Approximate values from a learned model for possibly hypothetical materials:

orthorhombic ZrWSi4 (Amm2)
functional: ML-r2SCAN meta-GGA
resistivity times mean free path along worst axis: 41.8 ×10⁻¹⁶ Ω m²